{"formula": "silver tantalate", "sg": "R3m, No. 160", "xc": "ML-DFT-r2SCAN", "shear modulus [GPa]": 63}
{"formula": "Cs2Ca2YAsO6", "sg": "P21", "xc": "ML-DFT-r2SCAN", "shear modulus [GPa]": 26.1}
{"formula": "K7BeRe8F48", "sg": "P1, No. 1", "xc": "ML-DFT-r2SCAN", "shear modulus [GPa]": 7.4}
{"formula": "Hg2Ni2OF6", "sg": "Fd-3m", "xc": "ML-r²SCAN+U", "shear modulus [GPa]": 33.9}
{"formula": "Ba2CaPuO6", "sg": "C2/m", "xc": "ML-DFT-r2SCAN", "shear modulus [GPa]": 42.6}
{"formula": "LaC2AtO6", "sg": "P2_1/m, No. 11", "xc": "ML-r²SCAN+U", "shear modulus [GPa]": 21.7}
{"formula": "Y4Cu2Hg4PtAu9", "sg": "P-4m2, No. 115", "xc": "ML-DFT-r2SCAN", "shear modulus [GPa]": 20.1}
{"formula": "NbIr4Pt5", "sg": "P4/mmm, No. 123", "xc": "ML-DFT-r2SCAN", "shear modulus [GPa]": 135}